Machine-learning estimates, not calculations

Q: What does estimated r²SCAN+rVV10 give for ZnSe (110) covered by LaMg (110) (remark: this method failed a lab check: work of separation)?
A: The work of separation is 1.71 J/m².

Q: What does estimated r²SCAN+rVV10 give for WSi₂ (110) covered by Ti₂GaC (0001)?
A: The work of separation is 5 J/m².

Q: What does estimated r²SCAN+rVV10 give for SmRh (111) covered by NbO (100)?
A: The work of separation is 3.54 J/m².

Q: What does estimated r²SCAN+rVV10 give for Sb₂Te₃ (0001) covered by TaB₂ (101̄2) (remark: this method failed a lab check: work of separation)?
A: The work of separation is 1.64 J/m².

Q: What does estimated r²SCAN+rVV10 give for the HfSiO₄ (101)–NiAl (110) interface (remark: this method failed a lab check: a work of adhesion's change between two substrates)?
A: The work of separation is 1.19 J/m².

Q: What does estimated r²SCAN+rVV10 give for BiOCl (001) covered by YPt₂ (111) (remark: this method failed a lab check: work of separation)?
A: The work of separation is 1.13 J/m².

Q: What does estimated r²SCAN+rVV10 give for 4H SiC (0001)A covered by NbSe₂ (0001) (remark: this method failed a lab check: work of separation)?
A: The work of separation is 1.34 J/m².

Q: What does estimated r²SCAN+rVV10 give for Sr(001) on TaSi2(0001) (C40 structure) (remark: this method has passed no lab check, and failed one on pairs that react)?
A: The work of separation is 1.87 J/m².

Q: What does estimated r²SCAN+rVV10 give for Pm-3m TbZn(100) on F-43m BeTe(100) (remark: this method failed a lab check: work of separation)?
A: The work of separation is 2.06 J/m².

Task: estimate the estimated r²SCAN+rVV10 result for Fd-3m LuIr2(100) on P63/mcm Nb5N6(10-10).
Answer: work of separation 4.32 J/m²

Q: What does estimated r²SCAN+rVV10 give for Pm-3m Ni3Si(111) on Pm-3m ScRh3(111)?
A: The work of separation is 4.1 J/m².

Q: What does estimated r²SCAN+rVV10 give for the baddeleyite-structured ZrO₂ (001)–AgMg (110) interface (remark: this method failed a lab check: a work of adhesion's change between two substrates)?
A: The work of separation is 1.16 J/m².